ML-r2SCAN+rVV10 shifted to the HSE06 gap gives K16Cd7PbS2Cl14F16 (space group P42) a refractive index perpendicular to the c axis at 589 nm of 1.75. ML-r2SCAN+rVV10 shifted to the HSE06 gap gives Nd2Rb2SeS3 (space group P3m1) a refractive index perpendicular to the c axis at 589 nm of 2.36.